Rough figures, taken from calculations and perturbed at random

## ZnSe, interstitial N atoms carrying total charge +1, zinc-blende, unpaired electrons: 2
approximate r2SCAN results
remark: If the spin changes on the way, to 0 unpaired electrons, the barrier in r2SCAN could be as low as 0.99 eV; If the spin changes on the way, to 0 unpaired electrons, the barrier in HSE06 could be as low as 1.06 eV; In r2SCAN, in the smaller cell, this record's own spin lies at only 0.99 eV at the highest saddle of the path with 0 unpaired electrons
migration barrier (in all three dimensions): 1.21 eV

## CaF2 (space group Fm-3m), Na on Ca's site next to O on F's site
approximate HSE06 results
binding energy associated with Na_Ca(-1) + O_F(-1) → Na_Ca–O_F(-2): -1.04 eV

## corundum (Al2O3), Ga on Al's site next to N on O's site
approximate HSE06 results
0/-1 level, VBM-referenced: 3.2 eV

## β-Ga2O3, Al_Ga-F_O pair
approximate HSE06 results
binding energy (positive if they attract) (between neutral defects): 0.49 eV

## ZrSiO4 (space group I41/amd), migration of interstitial He, zircon-type, charge 0
approximate HSE06 results
rate-limiting migration barrier (along [0 0 1]): 0.03 eV

## rhombohedral YOF, Ca_Y + V_Y complex, q = -4
approximate r2SCAN results
remark: The guest and the vacancy have formal charges of one sign, so they may repel, and be kept together only by the definition
hopping barrier for long-range diffusion (within the (0 0 1) plane): 3.18 eV

## diamond cubic Si, single S atom replacing Si immediately neighbouring an extra C atom between lattice sites
approximate HSE06 results
remark: S_Si–C_i(0) can rearrange into a lower defect; S_Si–C_i(0) has rearranged away from the named sites; S_Si–C_i can rearrange into a lower defect
binding energy for S_Si(0) + C_i(0) → S_Si–C_i(0): 2.76 eV

## cubic Y2O3, nearest-neighbor pair of a missing O atom and substitutional Zr on the Y sublattice
approximate HSE06 results
0/-1 ionization level above the VBM: 5.48 eV

## bixbyite Sc2O3, F on O's site next to Zr on Sc's site
approximate HSE06 results
0/-1 level relative to the VBM: 5.61 eV

## cubic diamond (C), nearest-neighbor pair of S replacing a C atom and O at a C site
approximate HSE06 results
remark: O_C–S_C(0) has rearranged away from the named sites; O_C–S_C(-1) has rearranged away from the named sites
energy of the 0/-1 transition above the valence band top: 4.36 eV

## zinc-blende GaAs, Sn_Ga-H_i complex
approximate HSE06 results
complex binding energy with E_F at the conduction band's bottom: 0.52 eV

## beta-Si3N4 (space group P63/m), O at an interstitial site and substitutional P on the Si site side by side
approximate HSE06 results
neutral-state association energy: 3.7 eV